ML estimates for known or invented materials:

formula, functional, remark, work of interfacial separation per unit area [J m-2]
Ba(110) on LiGaO2(010) (β-NaFeO2 structure), ML-r2SCAN+rVV10, this method failed a lab check, 1.6
CoAl(110) on SrVO3(110) (cubic perovskite structure), ML-r2SCAN+rVV10, this method failed a lab check, 1.5
Pt3Sn(111) on TaN(10−10) (tungsten carbide structure), ML-r2SCAN+rVV10, this method failed a lab check, 1.9
K (110) on NaF (001) (rock salt structure), ML-r2SCAN+rVV10, this method failed a lab check, 0.2
Fe (110) on Zr-terminated SrZrO3 (101) (orthorhombic perovskite structure), ML-r2SCAN+rVV10, this method failed a lab check, 1.7
CoAl (110) on KBr (001) (rock salt structure), ML-r2SCAN+rVV10, this method failed a lab check, 0.3
Sn (100) on Pt2Si (112) (ThH2 structure), ML-r2SCAN+rVV10, this method failed a lab check, 1.9
Ag (111) on Pd2Si (0001) (Fe2P structure), ML-r2SCAN+rVV10, this method failed a lab check, 2.3